# Learned estimates of DFT results

melt-quenched amorphous 28.1Sc2O3-51.9SiO2-20Al2O3 (mol%); ML-HSE06 hybrid DFT (remark: a learned potential made the glass); predicted gap with tail states 5.5 eV
melt-quenched amorphous Si0.58Y0.42O0.971N0.546; ML-r2SCAN meta-GGA (remark: a learned potential made the glass); predicted gap with tail states 3.5 eV
melt-quenched amorphous Si0.86Sr0.14O1.049N0.541; ML-HSE06 hybrid DFT (remark: a learned potential made the glass); predicted gap with tail states 4.4 eV
melt-quenched amorphous La0.41Si0.35Sc0.24O1.157N0.346; ML-HSE06 hybrid DFT (remark: a learned potential made the glass); predicted gap with tail states 4.2 eV